ML estimates for known or invented materials (not simulated directly)

TeTa3V3 (space group P21/m, No. 11) was studied in ML-DFT (r2SCAN), where its lowest-energy plasmon equals 21 eV.

Nb6RuPt (space group P21/c) was studied in ML-DFT (r2SCAN), where its lowest-energy plasmon equals 14 eV.